# Properties predicted by machine learning for possibly hypothetical materials (not simulated directly)

A Mg-on-Al substitution in AcAl2In2N5 (actinium aluminum indium nitride) (C2/c) was studied in ML-HSE06 (remark: further charges may be stable), where its transition level above valence band (0/-1) equals 0.38 eV.
Cl on O's site in AgVO3·H2O (Pnma) was studied in ML-r²SCAN+rVV10 with HSE06 band edges (remark: further charges may be stable), where its transition level above valence band (0/-1) equals 3.06 eV.
The N self-interstitial in GaRhN2 (gallium rhodium nitride) (Pmc2_1) was studied in ML-r²SCAN with HSE06 band edges (remark: further charges may be stable), where its transition level above valence band (0/-1) equals 1.10 eV.
A Mo monovacancy in Be4MoO7 (beryllium molybdenum oxide) (F-43m) was studied in ML-HSE06 (remark: further charges may be stable), where its transition level above valence band (0/-1) equals 2.05 eV.